Q: What does ML-r²SCAN give for MgBe$_2$O$_3$ (Imm2)?
A: The ΔH$_f$ is -2.83 eV/atom.

Q: What does ML-r²SCAN+rVV10 give for K$_2$Si(SeH)$_6$ (P$\bar{3}$)?
A: The ΔH$_f$ is -0.49 eV/atom.